Machine-learning estimates, not calculations

Ge on Zr's site next to P on Zr's site in baddeleyite (ZrO2) was studied in surrogate HSE06 (remark: shallow levels aren't counted), where its thermodynamic charge transition level (+1/-1) from the valence band equals 3.56 eV.

Within surrogate HSE06, N at a site normally held by O immediately neighbouring W substituting for Zr in HfZrO4 in Pc (an ordered alloy) (remark: shallow levels aren't counted) is found to have a transition level above valence band (+7/+5) of 0.83 eV.

Within estimated HSE06, interstitial Si beside an extra, interstitial F atom in low quartz (SiO2) (remark: shallow levels aren't counted) is found to have a +1/-1 ionization level above the VBM of 5.75 eV.

The Ge_Ga-Si_Ga pair in zinc-blende GaP was studied in ML-predicted HSE06, where its binding energy in the neutral charge state equals -0.33 eV.

One Cu atom in an interstitial position in the first coordination shell of an interstitial O atom in α-Al2O3 was studied in surrogate HSE06, where its binding energy for all-neutral constituents equals 4.56 eV.

One P atom in place of a host C atom and a single Ni interstitial side by side in 4H-SiC was studied in ML-estimated HSE06, where its binding energy at E_F = mid-gap equals 0.16 eV.

The 1NN complex of substitutional As on the O site with the Ta_Hf substitutional defect in monoclinic HfO2 was studied in ML-predicted HSE06, where its complex binding energy for total charge -2 equals 0.44 eV.

Within ML-predicted HSE06, an extra, interstitial Cl atom beside Zn substituting for Si in silicon is found to have a complex binding energy for total charge 0 of 1.36 eV.